Neural-network predictions for possibly hypothetical materials:

Formula & Space group & Method & Result \\
\hline
Pd$_{8}$Rh$_{2}$Al & Imm2, No. 44 & ML-DFT-r2SCAN & resistivity times mean free path 12.1 ×10⁻¹⁶ Ω m² \\
Li$_{2}$VF$_{4}$ & Imma, No. 74 & ML-PBEsol+U & total infrared intensity 1827 km/mol \\
Sc$_{5}$TaZn$_{4}$ & P4/mmm, No. 123 & ML-DFT-r2SCAN & states at Fermi level with spin-orbit coupling 0.77 per eV per atom \\
Zr$_{8}$Sc$_{4}$Ga$_{3}$Cu$_{3}$ & I$\bar{4}$m2, No. 119 & ML-DFT-r2SCAN & Young's modulus 107 GPa \\